Calculated results with some random noise added

Q: What does approximate hybrid DFT (HSE06) give for the complex formed by an Al substitutional and a Sn substitutional (Al$_{Si}$–Sn$_{Si}$) in diamond cubic silicon [Fd$\bar{3}$m] (remark: Al_Si–Sn_Si(0) may not be converged)?
A: The acceptor ionization energy (−1/0) is 0.11 eV.

Task: estimate the approximate hybrid DFT (HSE06) result for the complex formed by a F substitutional on O and a missing O atom (F$_{O}$–V$_{O}$) in o-hafnia [Pca2$_{1}$].
Answer: pairing energy (neutral defects, positive if bound) 0.65 eV

Q: What does approximate hybrid DFT (HSE06) give for a gallium–nitrogen divacancy (V$_{Ga}$–V$_{N}$) in wurtzite gallium nitride [P6$_{3}$mc]?
A: The pairing energy (V$_{Ga}$ (q = +1) + V$_{N}$ (q = +2) → (V$_{Ga}$-V$_{N}$) (q = +3), positive if bound) is 1.88 eV.

Task: estimate the approximate hybrid DFT (HSE06) result for the complex formed by a Ga substitutional on Hf and a La substitutional on Zr (Ga$_{Hf}$–La$_{Zr}$) in monoclinic HZO (HfZrO$_{4}$) [Pc] (atomically ordered alloy) (remark: the host may rearrange around Ga_Hf–La_Zr(0)).
Answer: pairing energy (neutral defects, positive if bound) 1.59 eV

Q: What does approximate DFT (r2SCAN) give for Li migration by the interstitial mechanism in SiO2 [P3221] (α-quartz, charge +1)?
A: The migration energy (E$_{m}$) parallel to [0 0 1] is 0.05 eV.

Task: estimate the approximate hybrid DFT (HSE06) result for N on O's site next to a vacancy of O in alpha-Al2O3 [R-3c] (remark: N_O(+4) may not be converged).
Answer: pairing energy (Fermi level at the valence band maximum, positive if bound) -1.41 eV

Task: estimate the approximate hybrid DFT (HSE06) result for the complex formed by a vanadium substitutional on Si and a missing Si atom in 4H-silicon carbide (remark: vanadium_Si–v_Si can rearrange into a lower defect).
Answer: charge-state transition level (−3/−2) referenced to the VBM 2.54 eV